# Neural-network predictions for known or invented materials

ZnCa3Ge3 [#12] by ML-r²SCAN => elastic constant (C11) 107 GPa